Estimated by a model fitted to DFT

With ML-estimated HSE06 hybrid DFT, we obtain for interstitial copper next to interstitial hydrogen (Cu_i–H_i) in monoclinic HfO2 a binding energy (positive if they attract) (Cu_i(+2) + H_i(+1) → Cu_i–H_i(+3)) of -0.32 eV.

Calculations on Ga on Al's site next to Ni on Al's site in α-Al2O3 in R-3c with estimated HSE06 hybrid DFT yield a binding energy (positive if they attract) (Ga_Al(0) + Ni_Al(+2) → Ga_Al–Ni_Al(+2)) of -0.11 eV.

With estimated HSE06 hybrid DFT, we obtain for Mg on Ga's site next to Y on Ga's site in wurtzite GaN in P63mc (remark: shallow levels aren't counted) a transition level above valence band (0/-1) of 0.21 eV.

Calculations on fluorine on the carbon site next to oxygen on the carbon site (FC–OC) in 4H-SiC with ML-predicted HSE06 hybrid DFT yield a binding energy (positive if they attract) (Fermi level at the conduction band's bottom) of 1.72 eV.